Machine-learning estimates for materials that may not exist.

amorphous SiO2/HfO2 with an oxide layer of 75% Pb and 25% Sc by ML-DFT-r2SCAN (remark: a learned potential made the glass; this method failed a lab check; the HfO2 is largely crystalline) -> change in threshold voltage -0.759 V
a-SiO2/a-HfO2 (oxide layer: 75% Ga + 25% La) by ML-DFT-r2SCAN (remark: a learned potential made the glass; this method failed a lab check; the HfO2 is largely crystalline) -> change in threshold voltage -0.154 V